formula; space group; system; theory; remark; result
Nb16Zn8Ga21Si3; Cmmm; -; ML-r2SCAN; -; free-carrier plasma frequency 2.50 eV
hexagonal Sr3Sb6Si4O26; No. 189; substitutional aluminum on the silicon site; ML-HSE06; further charges may be stable; (0/−) defect level above the top of the valence band 1.00 eV